Rough figures, taken from calculations and perturbed at random.

Here the electron SBH shift for B for Si in plane 2 (site 1, with 1 Ge and 3 Si as neighbours) at a contact of amorphous Ti0.50(Si,Ge)0.50 on Si0.5Ge0.5, sample 13 is given by approximate r2SCAN (VASP, unrelaxed, k points: 4) as 0.20 eV.
At the approximate HSE06 level, the segregation energy from bulk Si0.5Ge0.5 for a substitutional Tl impurity (Ge or Si site) at the Si0.5Ge0.5-on-Si(001) interface (1.69×10¹⁴ cm⁻²) (remark: the alloy is an ordered stand-in) is 0.09 eV.
Density functional theory with approximate r2SCAN puts the binding energy of the complex (isolated defects minus complex) for (B_Ge-P_Ge)× from B_Ge′ + P_Ge• for a defect pair of a B dopant on a Ge site and a P dopant on a Ge site in zinc-blende Si0.5Ge0.5 (ordered alloy phase) at about -0.31 eV.
Within the approximate r2SCAN approximation, the lowest obtained energy ΔE_min at 4.78 Å defect spacing and charge +1, measured from the closest-pair configuration for a defect pair of a Zn dopant on an In site and an O vacancy in bixbyite In2O3 (Ia-3) takes the value about 0.67 eV.
Result for C in place of As at the interface of In0.5Al0.5As on In0.5Ga0.5As(001) (0.72×10¹⁴ per cm²), approximate r2SCAN level, segregation energy from bulk In0.5Ga0.5As: about -0.2 eV.
In the approximate r2SCAN description of N on O's site next to Ta on Hf's site in HfZrO4 (Pc, an ordered alloy), the metastable (+2/+1) thermodynamic transition level above the valence band edge is 0.70 eV.
The barrier height Φ_Bn obtained with approximate r2SCAN with HSE06 band edges for HfIr3 on c-BN(001) (remark: this method failed its lab check) is about 3.2 eV.
What does approximate r2SCAN+rVV10 with HSE06 band edges give for the conduction band lineup (ZrSSe measured from PtSe2) of the ZrSSe/PtSe2 vdW heterojunction? -1.1 eV.
